These calculated values have been blurred a little, so none is exact

Within approximate HSE06, the 1NN complex of In on the Hf sublattice with N occupying one O site in monoclinic HfO2 is found to have a ε(+3/+1) above the valence band maximum of 1.25 eV.